Machine-learning estimates, not calculations

When the ($\mathrm{Al_{Ca}}$ + $\mathrm{Al_{Ca}}$) complex in α-CaF$_2$ is calculated with ML-estimated HSE06 hybrid DFT (remark: shallow levels aren't counted), the (-1/0) charge transition level above the VBM is 9.25 eV. When interstitial Cl next to interstitial N in rutile GeO2 (P42/mnm) is calculated with ML-HSE06 hybrid DFT (remark: shallow levels aren't counted), the (0/+1) charge transition level above the VBM is 1.78 eV. When the ($\mathrm{Si_{Hf}}$ + $\mathrm{C_{Hf}}$) complex in m-HfO$_2$ is calculated with ML-HSE06 hybrid DFT (remark: shallow levels aren't counted), the (-2/0) charge transition level above the VBM is 4.2 eV. When Be on B's site next to Sc on B's site in h-BN (P63/mmc) is calculated with ML-HSE06 hybrid DFT (remark: shallow levels aren't counted), the (0/+1) charge transition level above the VBM is 0.39 eV. When interstitial Cu next to interstitial Na in alpha-quartz SiO2 (P3221) is calculated with ML-estimated HSE06 hybrid DFT (remark: shallow levels aren't counted), the (+2/+3) charge transition level above the VBM is 0.91 eV. We ran ML-HSE06 hybrid DFT on the ($\mathrm{Na_{i}}$ + $\mathrm{Mn_{Si}}$) complex in beta-Si$_3$N$_4$ (remark: shallow levels aren't counted) and found that its (+1/+2) charge transition level above the VBM is 0.5 eV. When the ($\mathrm{V_{Hf}}$ + $\mathrm{N_{O}}$) complex in HfZrO$_4$ (Pc, No. 7) (modeled as an ordered alloy) is calculated with ML-HSE06 hybrid DFT (remark: shallow levels aren't counted), the (0/+1) charge transition level above the VBM is 2.29 eV. When the ($\mathrm{Cl_{i}}$ + $\mathrm{Re_{Zr}}$) complex in m-ZrO$_2$ is calculated with surrogate HSE06 hybrid DFT (remark: shallow levels aren't counted), the (+3/+4) charge transition level above the VBM is 1.79 eV. We ran ML-HSE06 hybrid DFT on the ($\mathrm{N_{S}}$ + $\mathrm{Mg_{Mo}}$) complex in molybdenite (MoS$_2$) (P6$_3$/mmc, No. 194) (remark: shallow levels aren't counted) and found that its (-2/-1) charge transition level above the VBM is 0.85 eV. When the ($\mathrm{H_{i}}$ + $\mathrm{Ag_{Al}}$) complex in rhombohedral LaAlO$_3$ (R$\bar{3}$c, No. 167) is calculated with surrogate HSE06 hybrid DFT (remark: shallow levels aren't counted), the (-1/0) charge transition level above the VBM is 1.3 eV. When the ($\mathrm{V_{C}}$ + $\mathrm{P_{Si}}$) complex in 4H-SiC (P6$_3$mc, No. 186) is calculated with ML-predicted HSE06 hybrid DFT (remark: shallow levels aren't counted), the (+1/+2) charge transition level above the VBM is 0.97 eV. When Li on Zn's site next to Ti on Zn's site in zinc-blende ZnSe (F-43m) is calculated with ML-estimated HSE06 hybrid DFT (remark: shallow levels aren't counted), the (-1/0) charge transition level above the VBM is 2 eV. When the ($\mathrm{Si_{C}}$ + $\mathrm{N_{C}}$) complex in cubic diamond (C) is calculated with ML-predicted HSE06 hybrid DFT (remark: shallow levels aren't counted), the (-1/0) charge transition level above the VBM is 4.3 eV. When interstitial K next to interstitial Si in diamond cubic Si (Fd-3m) is calculated with ML-HSE06 hybrid DFT (remark: shallow levels aren't counted), the (0/+1) charge transition level above the VBM is 0.65 eV. When the ($\mathrm{Cl_{i}}$ + $\mathrm{S_{O}}$) complex in Cu$_2$O (Pn$\bar{3}$m, No. 224) is calculated with ML-HSE06 hybrid DFT (remark: shallow levels aren't counted), the (-1/0) charge transition level above the VBM is 1.03 eV. We ran ML-predicted HSE06 hybrid DFT on the ($\mathrm{S_{O}}$ + $\mathrm{Be_{Al}}$) complex in theta-Al$_2$O$_3$ (C2/m, No. 12) (remark: shallow levels aren't counted) and found that its (+3/+4) charge transition level above the VBM is 0.48 eV.